La3AgSiS7 in P63, cerium substitutional on lanthanum (CeLa), in the growth that favours it most
functional: ML-r2SCAN with HSE06 band edges
remark: further charges may be stable
defect formation energy E^f for a mid-gap Fermi level: 0.16 eV

InSbS in C2/m, nitrogen substitutional on sulfur (NS), in the growth that favours it most
functional: ML-r2SCAN+rVV10 with HSE06 band edges
remark: further charges may be stable
defect formation energy E^f for a mid-gap Fermi level: 2.50 eV

SrCa(CO3)2 in Pmc21, chlorine substitutional on oxygen (ClO), in the growth that favours it most
functional: ML-r2SCAN with HSE06 band edges
remark: further charges may be stable
defect formation energy E^f for a mid-gap Fermi level: 3.20 eV

Sr2Al2O5 in Ima2, vacancy on the strontium sublattice (VSr), in the growth that favours it most
functional: ML-r2SCAN with HSE06 band edges
remark: further charges may be stable
defect formation energy E^f for a mid-gap Fermi level: 0.59 eV

MgGeN2 in P63/mmc, calcium substitutional on magnesium (CaMg), in the growth that favours it most
functional: ML-r2SCAN with HSE06 band edges
remark: further charges may be stable
defect formation energy E^f for a mid-gap Fermi level: 1.28 eV

IrSiS in P21/c, fluorine substitutional on sulfur (FS), in the growth that favours it most
functional: ML-r2SCAN with HSE06 band edges
remark: further charges may be stable
defect formation energy E^f for a mid-gap Fermi level: 2.33 eV

CdP4 in P21/c, Se on P's site, in the growth that favours it most
functional: ML-r2SCAN with HSE06 band edges
remark: further charges may be stable
defect formation energy E^f for a mid-gap Fermi level: 1.32 eV

Sb4Cu4S9 in Pnma, Cl on S's site, in the growth that favours it most
functional: ML-r2SCAN with HSE06 band edges
remark: further charges may be stable
defect formation energy E^f for a mid-gap Fermi level: 0.68 eV

Co2Ge3Te3 in R-3, nitrogen substitutional on tellurium (NTe), in the growth that favours it most
functional: ML-r2SCAN with HSE06 band edges
remark: further charges may be stable
defect formation energy E^f for a mid-gap Fermi level: 4.06 eV

Tl3Ca2US6 in C2/m, vacancy on the sulfur sublattice (VS), in the growth that favours it most
functional: ML-r2SCAN+rVV10 with HSE06 band edges
remark: further charges may be stable
defect formation energy E^f for a mid-gap Fermi level: 1.91 eV

Cu2GeS3 in Cc, interstitial copper (Cu_i), in the growth that favours it most
functional: ML-r2SCAN with HSE06 band edges
remark: further charges may be stable
defect formation energy E^f for a mid-gap Fermi level: 1.54 eV

Mo2O3 in P6322, oxygen on the molybdenum site (OMo)
functional: an ML model of the study of a defect (r2SCAN, against HSE06's band edges)
remark: further charges may be stable
E_form (mid-gap Fermi level, growth conditions favoring the defect): 3.74 eV

BaSc2Te4 in Pnma, hydrogen interstitial (H_i), in the growth that favours it most
functional: ML-r2SCAN+rVV10 with HSE06 band edges
remark: further charges may be stable
defect formation energy E^f for a mid-gap Fermi level: 1.80 eV

Ag3NbS4 in P-43m, vanadium substitutional on niobium, in the growth that favours it most
functional: ML-r2SCAN+rVV10 with HSE06 band edges
remark: further charges may be stable
defect formation energy E^f for a mid-gap Fermi level: 0.59 eV

K3AcB2S6 in P-43m, sulfur on the actinium site (SAc), in the growth that favours it most
functional: ML-r2SCAN+rVV10 with HSE06 band edges
remark: further charges may be stable
defect formation energy E^f for a mid-gap Fermi level: 1.05 eV

BaGa2O4 in Pnma, palladium substitutional on gallium (PdGa)
functional: an ML model of the study of a defect (r2SCAN, against HSE06's band edges)
remark: further charges may be stable
E_form (mid-gap Fermi level, growth conditions favoring the defect): 0.56 eV

RbSe3N3 in Pnma, carbon substitutional on nitrogen (CN), in the growth that favours it most
functional: ML-r2SCAN+rVV10 with HSE06 band edges
remark: further charges may be stable
defect formation energy E^f for a mid-gap Fermi level: 1.90 eV

Hg2CdGeTeSe3 in Cm, nitrogen interstitial (N_i), in the growth that favours it most
functional: ML-r2SCAN+rVV10 with HSE06 band edges
remark: further charges may be stable
defect formation energy E^f for a mid-gap Fermi level: 3.61 eV

BiSe2 in C2/c, Cl on Se's site, in the growth that favours it most
functional: ML-r2SCAN+rVV10 with HSE06 band edges
remark: further charges may be stable
defect formation energy E^f for a mid-gap Fermi level: 0.29 eV

InAlP2 in I-42d, phosphorus on the aluminum site (PAl), in the growth that favours it most
functional: ML-r2SCAN+rVV10 with HSE06 band edges
remark: further charges may be stable
defect formation energy E^f for a mid-gap Fermi level: 1.79 eV

ZnS in P63/mmc, oxygen interstitial (O_i)
functional: an ML model of the study of a defect (r2SCAN, against HSE06's band edges)
remark: further charges may be stable
E_form (mid-gap Fermi level, growth conditions favoring the defect): 1.56 eV

Ca2CuZn2P3 in P63/mmc, lanthanum substitutional on calcium (LaCa), in the growth that favours it most
functional: ML-r2SCAN with HSE06 band edges
remark: further charges may be stable
defect formation energy E^f for a mid-gap Fermi level: 0.73 eV

Na8N2Te in I41md, vacancy on the nitrogen sublattice (VN), in the growth that favours it most
functional: ML-r2SCAN with HSE06 band edges
remark: further charges may be stable
defect formation energy E^f for a mid-gap Fermi level: 0.38 eV

Zn2HfO4 in C2/m, interstitial H
functional: an ML model of the study of a defect (r2SCAN, against HSE06's band edges)
remark: further charges may be stable
E_form (mid-gap Fermi level, growth conditions favoring the defect): 0.30 eV

HgCuRbSiS4 in I-4, Ho substituting for Cu, at the chemical potential limit most favorable to the defect
functional: ML-r2SCAN with HSE06 band edges
remark: further charges may be stable
defect formation energy E^f for a mid-gap Fermi level: 2.07 eV

TiS2 in P-3m1, Rh on S's site, in the growth that favours it most
functional: ML-r2SCAN+rVV10 with HSE06 band edges
remark: further charges may be stable
defect formation energy E^f for a mid-gap Fermi level: 1.99 eV

Ca4In2Te2Se5 in P4/mbm, Te on Se's site, in the growth that favours it most
functional: ML-r2SCAN+rVV10 with HSE06 band edges
remark: further charges may be stable
defect formation energy E^f for a mid-gap Fermi level: 0.18 eV

HgCd2S3 in Cmc21, Cd vacancy, in the growth that favours it most
functional: ML-r2SCAN+rVV10 with HSE06 band edges
remark: further charges may be stable
defect formation energy E^f for a mid-gap Fermi level: 1.96 eV

Ga2Al2B2O9 in Pbam, germanium substitutional on aluminum (GeAl), in the growth that favours it most
functional: ML-r2SCAN with HSE06 band edges
remark: further charges may be stable
defect formation energy E^f for a mid-gap Fermi level: 0.42 eV

CsRbTiS3 in C2/m, S vacancy, in the growth that favours it most
functional: ML-r2SCAN+rVV10 with HSE06 band edges
remark: further charges may be stable
defect formation energy E^f for a mid-gap Fermi level: 1.05 eV

Sb2Te3 in R-3m, lead substitutional on antimony (PbSb)
functional: an ML model of the study of a defect (r2SCAN+rVV10, against HSE06's band edges)
remark: further charges may be stable
E_form (mid-gap Fermi level, growth conditions favoring the defect): -0.23 eV

SrMoO4 in I41/a, hydrogen interstitial (H_i), in the growth that favours it most
functional: ML-r2SCAN with HSE06 band edges
remark: further charges may be stable
defect formation energy E^f for a mid-gap Fermi level: 0.68 eV